ML-r2SCAN predicts that Nb-doped Pd at 400 K has a ΔG$_{seg}$ at grain boundaries of -0.12 eV.
ML-r2SCAN gives the (110) surface of Zr2Te3 in C2/c a WF of 4.39 eV.
ML-r2SCAN gives Ca2La2TlSb3O13 in P-1 a hole effective mass of 3.02 m_0.
ML-HSE06 gives a (011)-oriented surface of OsBeGe in Fdd2, #43 (from the bulk band edges) an ionization energy of 4.55 eV.
ML-r²SCAN with HSE06 band edges gives a F-site vacancy (V$_\text{F}$) in yttrium oxyfluoride (YOF) in R$\bar{3}$m, #166 (remark: further charges may be stable) a charge-state transition level (-1/0) referenced to the VBM of 5.73 eV.
ML-r2SCAN gives AgMgLaS$_3$ in Cm, #8 an orientation-averaged linear expansion coefficient α(300 K) of 10.7 ×10⁻⁶ K⁻¹.
ML-r2SCAN predicts that CaGe2 in R-3m (remark: without LO-TO splitting) has a highest optical phonon frequency at Γ of 252 cm^-1.
ML-r2SCAN gives Zn$_6$Cr$_9$W$_5$ in P2$_1$/c, #14 a ρ(300 K) of 65 uOhm cm.
ML-r²SCAN+rVV10 predicts that Al$_2$Se$_2$S in P4$_1$, #76 has a predicted energy gap of 3.06 eV.
ML-r2SCAN gives Ca$_2$Ru$_2$Ge$_3$ in C2/m, #12 a formation energy of -0.52 eV atom⁻¹.
ML-r²SCAN+rVV10 gives Mg$_3$Ir$_3$Cu$_2$B in P$\bar{6}$2m, #189 a modulus of rigidity of 79 GPa.
ML-r²SCAN, quasi-harmonic to first order predicts that Ba$_3$In$_4$ in Immm, #71 has a mean linear thermal expansion coefficient at 300 K from r2SCAN of 17.7 ×10⁻⁶ K⁻¹.
ML-r²SCAN with hybrid band edges predicts that amorphous Sr$_{0.6}$In$_{0.4}$O$_{0.87}$N$_{0.22}$ on top of GaN (remark: a learned potential made the glass; this method failed a lab check) has an E$_c$(Sr$_{0.6}$In$_{0.4}$O$_{0.87}$N$_{0.22}$) - E$_c$(GaN) of -0.25 eV.
ML-r²SCAN with HSE06 band edges predicts that antisite Sn on the Zn sublattice (Sn$_\text{Zn}$) in ordered ZnSnAs$_{1.5}$P$_{0.5}$ in C2, #5 (at the allowed chemical potentials that minimize its formation energy) (remark: further charges may be stable) has a midgap formation energy of 0.66 eV.
ML-r2SCAN predicts that a neutral Ra-site vacancy (V$_\text{Ra}$) in Ra$_2$Al$_6$O$_{11}$ in Pnnm, #58 (μ_Ra at the Ra-rich limit) has a formation enthalpy of 9.90 eV.
ML-r2SCAN gives CNS$_2$F$_5$ in P$\bar{1}$, #2 a clamped-ion permittivity ε$_∞$ computed with the r2SCAN functional of 2.42.